Machine-learning estimates, not calculations

ε-TaN-structured TaN(11−20) with a Pb(001) overlayer was studied in estimated r2SCAN+rVV10 (remark: this method has passed no lab check, and failed one on pairs that react), where its work of separation (WoS) equals 0.77 J/m^2.
I4/mcm Mo5Ge3(100) on I23 Bi12GeO20(100) was studied in estimated r2SCAN+rVV10 (remark: this method failed a lab check: work of separation), where its work of interfacial separation equals 1.67 J/m^2.
P42/mnm CoF2(110) on P-3m1 BaMg2As2(0001) was studied in estimated r2SCAN+rVV10, where its work of interfacial separation equals 0.98 J/m^2.
Within estimated r2SCAN+rVV10, a film of chalcopyrite AgGaTe$_{2}$(101) on cubic ScPdSb(110) is found to have a work of interfacial separation of 1.2 J/m^2.
Within estimated r2SCAN+rVV10, Rh(001) on MgO(110) (rock salt structure) (remark: this method failed a lab check: a work of adhesion's change between two substrates) is found to have a work of separation (WoS) of 2.12 J/m^2.
Within estimated r2SCAN+rVV10, a film of cubic VH$_{2}$(110) on orthorhombic BaCu$_{2}$Se$_{2}$(100) (remark: this method failed a lab check: work of separation) is found to have a work of interfacial separation of 1.73 J/m^2.
a film of cubic SrTe(100) on tetragonal Ca$_{4}$Sb$_{2}$O(001) was studied in estimated r2SCAN+rVV10, where its work of interfacial separation equals 0.9 J/m^2.
a film of monoclinic NdCuS$_{2}$(001) on rhombohedral Bi$_{2}$GeTe$_{4}$(0001) was studied in estimated r2SCAN+rVV10, where its work of interfacial separation equals 0.3 J/m^2.
I4/mmm In(101) on Cm AlGa3N4(010) [wurtzite (11-20)] was studied in estimated r2SCAN+rVV10 (remark: this method failed a lab check: work of separation), where its work of interfacial separation equals 1.15 J/m^2.
Fm-3m YSe(100) on Fm-3m Ag(100) was studied in estimated r2SCAN+rVV10, where its work of interfacial separation equals 1.26 J/m^2.
a film of hexagonal Be(10-10) on cubic ThN(100) was studied in estimated r2SCAN+rVV10, where its work of interfacial separation equals 2.94 J/m^2.
a film of cubic SrHg(110) on hexagonal Be(10-11) was studied in estimated r2SCAN+rVV10, where its work of interfacial separation equals 1.81 J/m^2.
Within estimated r2SCAN+rVV10, a film of bcc Na(110) on α-Ta(100) is found to have a work of interfacial separation of 1.14 J/m^2.
a film of hexagonal AlB$_{2}$(10-11) on cubic TbHg(100) was studied in estimated r2SCAN+rVV10, where its work of interfacial separation equals 2.85 J/m^2.
I4/mmm Pt2Si(101) on Pnnm FeSe2(010) was studied in estimated r2SCAN+rVV10 (remark: this method failed a lab check: work of separation), where its work of interfacial separation equals 1.42 J/m^2.
Within estimated r2SCAN+rVV10, a film of fluorite-type NiSi$_{2}$(110) on sulvanite-type Cu$_{3}$VSe$_{4}$(100) (remark: this method failed a lab check: work of separation) is found to have a work of interfacial separation of 0.87 J/m^2.
Within estimated r2SCAN+rVV10, Li$_{2}$O(111) with a NiAl(110) overlayer (remark: this method failed a lab check: a work of adhesion's change between two substrates) is found to have a work of separation (WoS) of 0.62 J/m^2.
Cmcm YSi(010) on Fm-3m Li2O(111) was studied in estimated r2SCAN+rVV10 (remark: this method failed a lab check: work of separation), where its work of interfacial separation equals 0.69 J/m^2.
Within estimated r2SCAN+rVV10, R-3 Mo3Te4(10-11) on Fm-3m NaF(100) (remark: this method failed a lab check: work of separation) is found to have a work of interfacial separation of 0.32 J/m^2.
Within estimated r2SCAN+rVV10, a film of body-centered tetragonal In(110) on hexagonal Nb$_{3}$Se$_{4}$(10-10) is found to have a work of interfacial separation of 1.25 J/m^2.
a film of CsCl-type NdHg(111) on trigonal SrSb$_{2}$O$_{6}$(11-20) was studied in estimated r2SCAN+rVV10 (remark: this method failed a lab check: work of separation), where its work of interfacial separation equals 3.39 J/m^2.
a film of L12 VRh$_{3}$(111) on fcc Au(111) was studied in estimated r2SCAN+rVV10, where its work of interfacial separation equals 3.2 J/m^2.
Within estimated r2SCAN+rVV10, NiSi$_{2}$(110) with a Mo(110) overlayer (remark: this method has passed no lab check, and failed one on pairs that react) is found to have a work of separation (WoS) of 4.35 J/m^2.
Within estimated r2SCAN+rVV10, a film of rhombohedral AlF$_{3}$(10-14) on sulvanite-type Cu$_{3}$TaTe$_{4}$(110) is found to have a work of interfacial separation of 0.62 J/m^2.
P63/mmc Be(0001) on F-43m SiC(110) was studied in estimated r2SCAN+rVV10 (remark: this method failed a lab check: work of separation), where its work of interfacial separation equals 2.76 J/m^2.
a film of hexagonal Ti$_{2}$InN(0001) on orthorhombic GeSe(001) was studied in estimated r2SCAN+rVV10 (remark: this method failed a lab check: work of separation), where its work of interfacial separation equals 2.88 J/m^2.
a film of cubic Pd$_{3}$Sn(100) on fcc Pd(100) was studied in estimated r2SCAN+rVV10, where its work of interfacial separation equals 4.09 J/m^2.
Within estimated r2SCAN+rVV10, a film of cubic KHgF$_{3}$(100) on cubic Ar(100) is found to have a work of interfacial separation of 0.15 J/m^2.
a film of cubic TiC(100) on tetragonal Sm$_{2}$O$_{2}$Te(101) was studied in estimated r2SCAN+rVV10 (remark: this method failed a lab check: work of separation), where its work of interfacial separation equals 0.93 J/m^2.
C-terminated Ti$_{3}$AlC(001) with a K(110) overlayer was studied in estimated r2SCAN+rVV10 (remark: this method has passed no lab check, and failed one on pairs that react), where its work of separation (WoS) equals 0.72 J/m^2.
a film of monoclinic MgGeO$_{3}$(110) on CaFe2O4-type SrIn$_{2}$O$_{4}$(101) was studied in estimated r2SCAN+rVV10, where its work of interfacial separation equals 0.89 J/m^2.
Within estimated r2SCAN+rVV10, YVO$_{4}$(110) with a La(001) overlayer (remark: this method failed a lab check: a work of adhesion's change between two substrates) is found to have a work of separation (WoS) of 1.49 J/m^2.